- glassy Hf0.46Te0.37Zr0.17O2: ML-r²SCAN+rVV10 (remark: a learned potential made the glass) mass density ρm 6.96 g/cm3
- AlZn2Cd2ClO7 in No. 167: ML-r2SCAN meta-GGA hole effective mass 3.18 m_0
- GeC2F2 in No. 12: ML-r²SCAN+rVV10 electron band mass 0.89 m_0
- Rb2PtBi4Se8 in No. 2, temperature: 300: ML-r²SCAN+rVV10 lattice contribution to the thermal conductivity at 300 K (directional average, single isotope per element, r2SCAN + BTE) 0.52 W/(m K)
- WRh3 in contact with BAs(001): ML-r²SCAN with HSE06 band edges (remark: this method failed a lab check) n-SBH 1.41 eV
- Ba2US4 in No. 71: ML-HSE06 hybrid DFT estimated VBM–CBM gap 2.19 eV
- Sr2CaSi4B2O14 in I-42m, (102) surface, from the bulk band edges: ML-r2SCAN meta-GGA ionization potential (IP) 6.91 eV
- Mg3MoO6 in R-3, carriers: electrons: ML-HSE06 with spin-orbit coupling where it matters, over all directions electron band mass 2.60 m_0